In place of calculations or measurements, all entries below give a machine-learned model's estimate of what the named method would yield. Some random noise has been added.

With exchange and correlation described by ML-estimated r2SCAN+rVV10, the relaxed separation work (lower of the values for leaving the impurity on the film or on the substrate) for the Co(0001)-on-MoSi2(001) (molybdenum disilicide structure) interface carrying C at an areal density of 13.0 nm^-2 (remark: this method has passed no lab check, and failed one on pairs that react) is about 1.91 J/m2.
ML-estimated HSE06 puts the defect-pair binding energy for a complex of one C atom in place of a host Se atom and the P_Se substitutional defect at nearest-neighbour separation in monolayer WSe2 (remark: all defects neutral) at about 1.15 eV.
This section concerns CuAu(101) deposited over 6.5 atoms of B per square nanometre on Si-ended La2SiO5(010) (X1 oxyorthosilicate structure) (remark: not checked against measurements), whose film-substrate work of separation (including relaxation, with the impurity remaining on the surface where it is more stable) in ML-estimated r2SCAN is about 0.92 J/m².
Going by ML-estimated HSE06, the neutral binding energy (referenced to the two isolated neutral defects, positive if pairing is favoured) for a single Sb atom replacing S next to Ag substituting for W in monolayer WS2 should be 1.0 eV.
If you need the relaxed interfacial work of separation for Zn(0001) bonded to W-ended tungsten carbide-type WC(0001) with Si at an areal density of 5.9 nm^-2 in between (remark: not checked against measurements), ML-estimated r2SCAN gives about 2.10 J/m2.
For the interfacial work of separation (both surfaces relaxed, impurity retained by the one that binds it more strongly) for the Re(0001)-on-NbN(001) (rock salt structure) interface carrying an amount of H equivalent to 1/4 ML (remark: this method has passed no lab check, and failed one on pairs that react), the ML-estimated r2SCAN+rVV10 value is 2.44 J/m2.
When the Zr2Ag (relaxed from COD 1509570)/Si(001) heterointerface hosting the Ge-on-Si substitution (remark: an idealized interface) is treated with ML-estimated r2SCAN, the segregation energy (energy change on moving the dopant from inside the semiconductor to its most stable interface site) is -0.3 eV.
For the first-neighbour pair formed by Fe at a site normally held by Si and substitutional O on the Si site in silicon, the neutral complex binding energy at the ML-estimated HSE06 level of theory is 1.8 eV.
Applied to a pair of adjacent defects in Ge comprising a single Li atom replacing Ge and interstitial B, ML-estimated HSE06 gives the binding energy (energy released when two neutral defects form a neutral pair) as 3.7 eV.
System: a defect pair in Si with Pd substituting for Si next to a single Zn interstitial (remark: all defects neutral); functional: ML-estimated HSE06; pairwise binding energy: about 2.3 eV.
For reference, the ML-estimated HSE06 binding energy for substitutional Fe on the W site with one Cl atom adsorbed on the sheet as its nearest neighbour in monolayer WS2 (remark: all defects neutral) is about 1.48 eV.
For SnO with In occupying one Sn site sitting right next to an extra Cl atom between lattice sites, the pair stabilization energy (energy saved by combining two neutral defects into a neutral complex) expected from ML-estimated HSE06 is 1.24 eV.
Modelling a single Zn interstitial at the interface of Cu3Se2 on Si(110) (remark: an idealized interface) with ML-estimated r2SCAN, one finds that the segregation energy (minimum dopant energy over interface sites minus its energy within the semiconductor) is -2.7 eV.
In the ML-estimated r2SCAN+rVV10 description of Cu(001) on TaN(001) (rock salt structure) with 12.5 F atoms per square nanometre between them (remark: this method has passed no lab check, and failed one on pairs that react), the relaxed work of separation (impurity left on the energetically preferred surface) is 1.0 J/m².
